LaCuSeS (P2₁/c) / ML-r2SCAN+rVV10 / elastic constant C44 40.2 GPa
BaSr₂Au₂ intermetallic (P4/mbm) / ML-r2SCAN / elastic constant C44 14.7 GPa
NaCeAgS₃ (sodium cerium silver sulfide) (P2₁/m) / ML-r2SCAN / elastic constant C44 17.9 GPa
Pt₂CuAg intermetallic (I4/mmm) / ML-r2SCAN / elastic constant C44 82.1 GPa